Machine-learning estimates, not calculations

According to ML-predicted r2SCAN+rVV10, rhombohedral trifluoride-structured AlF3(10−10) with an Ag(001) overlayer (remark: this method failed a lab check: a work of adhesion's change between two substrates) has a work of interfacial separation per unit area of 0.25 J m⁻². At the ML-predicted r2SCAN+rVV10 level, the Rb3AuO(110)/La2Hf2O7(110) interface shows an interface separation energy of 1 J m⁻². According to ML-predicted r2SCAN+rVV10, the ScAs(100)/Bi2Al4O9(001) interface (remark: this method failed a lab check: work of separation) has an interface separation energy of 0.95 J m⁻². At the ML-predicted r2SCAN+rVV10 level, the Cu(100)/Cs(100) interface shows an interface separation energy of 0.78 J m⁻².